Output of a DFT surrogate for real and hypothetical materials (not first-principles results).

When cubic Mg2AlNbO6 [Fm-3m, no. 225] is calculated with ML-HSE06, the estimated band gap is 4.3 eV. We ran ML-HSE06 on orthorhombic Ba2ZrSe2S2 [Pbam, no. 55] and found that its estimated band gap is 1.6 eV.